Estimates, from a fitted model

ML-estimated bulk modulus [GPa]
Mo₃Sb₆.₄Te₀.₆: 113
CoRu4Bi12: 69
ZnBNbO₅: 137
ZrIn₅Co: 87
SrTiB₂O₆: 105
PbY₂Si₂O₈: 114
N2ErPt: 195
Fe₂MoO₆: 175
SiC₁.₀₀₇N₀.₀₁B₀.₀₁₅: 208
NiOF: 96
Mg₅MoO₈ (P2₁/c): 139
Ta₀.₂W₀.₈B: 345
CeSn12Ir4: 103
Ni₂.₅₈₄Pt₀.₄₅₆Al₀.₈₈Ta₀.₀₈: 195
Ca0.97Ti0.52Si1.275Ge0.225O5: 124
Li₂MnS₃: 47.5